R-3m PtCoO2(0001) on Pnma SrSnO3(001) by ML-r2SCAN+rVV10 with HSE06 band edges (remark: this method failed a lab check) => electron barrier 0.84 eV
Pnma Ir2Si(100) on P4/nmm BiOF(001) by ML-r2SCAN+rVV10 with HSE06 band edges (remark: this method failed a lab check) => electron barrier 0.91 eV
Pnma Ni2Si(100) on Pbam PbZrO3(001) by ML-r2SCAN+rVV10 with HSE06 band edges (remark: this method failed a lab check) => electron barrier 1.05 eV
ScAlN₂ (100) (Pmc2₁) [wurtzite (11-20)] with an Ir (110) (Fm3̄m) overlayer by ML-r2SCAN+rVV10 with HSE06 band edges (remark: this method failed a lab check) => electron barrier 2.36 eV
BaO (100) (Fm3̄m) with a Ru (101̄1) (P6₃/mmc) overlayer by ML-r2SCAN+rVV10 with HSE06 band edges (remark: this method failed a lab check) => electron barrier 0.78 eV
BaAgP (101̄0) (P6₃/mmc) with a TaN (101̄0) (P6̄2m) overlayer by ML-r2SCAN+rVV10 with HSE06 band edges (remark: this method failed a lab check) => electron barrier 0.45 eV
Ca₄Sb₂O (001) (I4/mmm) with a MgAg (110) (Pm3̄m) overlayer by ML-r2SCAN+rVV10 with HSE06 band edges (remark: this method failed a lab check) => electron barrier 0.42 eV
Li₃N (101̄0) (P6/mmm) with a ZrSiSe (001) (P4/nmm) overlayer by ML-r2SCAN+rVV10 with HSE06 band edges (remark: this method failed a lab check) => electron barrier 1.47 eV
RuSb₂ (110) (Pnnm) with a Fe (110) (Im3̄m) overlayer by ML-r2SCAN+rVV10 with HSE06 band edges (remark: this method failed a lab check) => electron barrier -0.08 eV
Pb₂OClF (010) (Cmme) with an Au (110) (Fm3̄m) overlayer by ML-r2SCAN+rVV10 with HSE06 band edges (remark: this method failed a lab check) => electron barrier 0.90 eV
WS₂ (0001) (P6₃/mmc) with a CrB (010) (Cmcm) overlayer by ML-r2SCAN+rVV10 with HSE06 band edges (remark: this method failed a lab check) => electron barrier 0.63 eV
MgO (100) (Fm3̄m) with a TiSi₂ (010) (Fddd) overlayer by ML-r2SCAN+rVV10 with HSE06 band edges (remark: this method failed a lab check) => electron barrier 3.14 eV
Fm-3m NbN(100) on I-4 ZnGa2Se4(100) by ML-r2SCAN+rVV10 with HSE06 band edges (remark: this method failed a lab check) => electron barrier 1.00 eV
Si₂N₂O (100) (Cmc2₁) with a Cu (110) (Fm3̄m) overlayer by ML-r2SCAN+rVV10 with HSE06 band edges (remark: this method failed a lab check) => electron barrier 4.01 eV
ThCl₄ (001) (I4₁/amd) with a PtAl (100) (P2₁3) overlayer by ML-r2SCAN+rVV10 with HSE06 band edges (remark: this method failed a lab check) => electron barrier 1.22 eV
C (110) (Fd3̄m) with an YSb (100) (Fm3̄m) overlayer, lattice match 2 by ML-r2SCAN+rVV10 with HSE06 band edges (remark: this method failed a lab check) => electron barrier 4.07 eV
P63/mmc Os(10-10) on P63/m PrBr3(11-20) by ML-r2SCAN+rVV10 with HSE06 band edges (remark: this method failed a lab check; 4f levels left out) => electron barrier 1.24 eV
Pm-3m CoAl(110) on Fm-3m CdF2(110), fit 3 by ML-r2SCAN+rVV10 with HSE06 band edges (remark: this method failed a lab check) => electron barrier 0.15 eV
AlF₃ (011̄2) (R3̄c) with a Pt₃Ge₂ (100) (Pnma) overlayer by ML-r2SCAN+rVV10 with HSE06 band edges (remark: this method failed a lab check) => electron barrier 2.50 eV
K₂O (111) (Fm3̄m) with a LiPb (101̄1) (R3̄m) overlayer by ML-r2SCAN+rVV10 with HSE06 band edges (remark: this method failed a lab check) => electron barrier 1.65 eV
CdS (110) (F4̄3m) with a LaMg₃ (110) (Fm3̄m) overlayer by ML-r2SCAN+rVV10 with HSE06 band edges (remark: this method failed a lab check) => electron barrier -0.15 eV
HfO₂ (101) (P4₂/nmc) with a Co₂MnSn (111) (Fm3̄m) overlayer by ML-r2SCAN+rVV10 with HSE06 band edges (remark: this method failed a lab check) => electron barrier 2.17 eV
Pnma PtSi(011) on Pnma LaAsTe(001) by ML-r2SCAN+rVV10 with HSE06 band edges (remark: this method failed a lab check) => electron barrier 0.05 eV
MnO₂ (100) (P4₂/mnm) with a Pt (111) (Fm3̄m) overlayer by ML-r2SCAN+rVV10 with HSE06 band edges (remark: this method failed a lab check) => electron barrier 0.36 eV
ZnAs (100) (Pbca) with an Ir₃Si (001) (I4/mcm) overlayer by ML-r2SCAN+rVV10 with HSE06 band edges (remark: this method failed a lab check) => electron barrier 0.78 eV
CsPbCl₃ (100) (Pm3̄m) with a TiGe₂ (010) (Fddd) overlayer, lattice match 3 by ML-r2SCAN+rVV10 with HSE06 band edges (remark: this method failed a lab check) => electron barrier 0.76 eV
P42/mnm CoGa3(001) on F-43m CdSe(110) by ML-r2SCAN+rVV10 with HSE06 band edges (remark: this method failed a lab check) => electron barrier -0.03 eV
RbI (100) (Fm3̄m) with a Ni (110) (Fm3̄m) overlayer by ML-r2SCAN+rVV10 with HSE06 band edges (remark: this method failed a lab check) => electron barrier 1.28 eV
La₂O₂S (0001) (P3̄m1) with a TiSi₂ (010) (Cmcm) overlayer, lattice match 3 by ML-r2SCAN+rVV10 with HSE06 band edges (remark: this method failed a lab check) => electron barrier 0.88 eV
MgB₉N (0001) (R3̄m) with a Ni (100) (Fm3̄m) overlayer by ML-r2SCAN+rVV10 with HSE06 band edges (remark: this method failed a lab check) => electron barrier 1.18 eV
Ba₂NF (0001) (R3̄m) with an IrO₂ (100) (P4₂/mnm) overlayer by ML-r2SCAN+rVV10 with HSE06 band edges (remark: this method failed a lab check) => electron barrier 1.68 eV
YNbO₄ (221̄) (C2/c) with a HfRu (111) (Pm3̄m) overlayer by ML-r2SCAN+rVV10 with HSE06 band edges (remark: this method failed a lab check) => electron barrier 0.91 eV